Estimates, from a fitted model

# ML-estimated band gap energy [eV]; ML-estimated total thermal conductivity [W/(m K)]
Ge0.9Sn0.1O2 | 4.4 18.0
Rb$_2$P$_2$Ga$_2$Se$_9$ | 2.4 0.87
Mn2TeS | 2.2 2.16
NaNb$_3$(MoO$_3$)$_4$ | 0.76 2.56
H$_2$O$_{13}$Si$_6$ | 8.2 4.19
PrAgO$_2$ | 3.3 4.37
RbCeCdSe3 | 2.3 1.05
AgBSe2 | 2.8 1.03
ordered CsTe$_{0.5}$S$_{1.5}$ | 2.4 0.59
Tl2Se0.01Te2.99 | 0.60 0.431
Cd$_{0.27}$Hg$_{0.73}$Te | 0.15 1.05
RbZn$_4$In$_5$S$_{12}$ | 2.7 1.84
KB$_3$P$_2$S$_{9.9}$Se$_{0.1}$ | 3.3 1.89
BSrAsO$_5$ | 5.4 2.87
NaDy$_2$B$_3$Br$_2$O$_{13}$ | 4.8 1.60
Cu$_{0.2}$Ag$_{1.8}$RuO$_3$ | 0.9 2.23
Rb$_3$Os$_2$AgO$_9$ (P6$_3$/mmc, No. 194) | 0.9 1.15
ScAg(MoO4)2 | 2.8 1.65
Ba3W2N6 | 1.9 3.15
CsTmZnCS$_5$ | 3.2 0.94
KFe$_3$Ti$_3$O$_{12}$ | 1.9 3.31
Sr4Cr2InAu3O13 | 1.6 1.40
ordered Cd$_{0.5}$Hg$_{1.5}$C$_3$S$_3$BrN$_3$ | 3.4 1.13
Cd$_3$Ga$_4$Sb$_3$As$_3$ | 0.51 3.48
Sr2CuW0.97Mo0.03Se6 | 1.0 0.67
Ag$_3$TaTe$_{2.91}$Se$_{1.09}$ | 1.6 0.74
Na11Ti2Sb3As6Se26 | 1.4 0.52
AgScSiS$_4$ | 2.5 1.13
Na$_3$P$_5$H$_{24}$O$_{26}$ | 7.2 1.06
BaMg$_7$O$_8$ | 6.2 5.5
CsNb3(TeO6)2 | 3.5 1.33
Ge$_{0.3}$Sn$_{0.7}$Sb$_4$Te$_7$ | 0.35 0.72